ML estimates for known or invented materials.

| Compound | Space group | Theory | Predicted band gap [eV] |
|---|---|---|---|
| Li2O6PbTe | Pnn2, orthorhombic | ML-HSE | 2.94 |
| Zn2CdCuI7 | C2 | ML-HSE | 2.92 |
| ZrCu6Ge2 | P4/mmm | ML-HSE | 0.00 |
| Ag2Al2O7 | Fd-3m, cubic | ML-HSE | 0.29 |